Surrogate-model predictions

Within estimated r2SCAN, vacancy-mediated As_Si (V_Si partner) with charge +3 in 4H-SiC is found to have a migration barrier of 6.05 eV. Within estimated r2SCAN, the 0 state of Au(i) in orthorhombic Si2N2O is found to have a long-range migration barrier of 0.52 eV. Interstitial tantalum diffusion in Si3N4 (P63/m) (β-phase, charge +1) was studied in ML-estimated HSE06, where its rate-limiting migration barrier equals 0.98 eV. The +1 state of Cr on interstitial sites in SnO (P4/nmm) (tetragonal) was studied in ML-estimated HSE06, where its migration barrier equals 0.69 eV. Within ML-r2SCAN, the +3 state of As_i in ZnSe (zinc-blende) is found to have a migration barrier of 1.04 eV. Within estimated HSE06, the +2 state of interstitially diffusing Hf in Y3Al5O12 (Ia-3d) (garnet) is found to have a rate-limiting migration barrier of 1.25 eV. Within ML-estimated r2SCAN, interstitial Mo, q = +3 in AlAs (zinc-blende) is found to have a rate-limiting migration barrier of 1.8 eV. Within estimated r2SCAN, Sr on interstitial sites in the +2 charge state in monoclinic ZrO2 is found to have a diffusion barrier of 2.22 eV.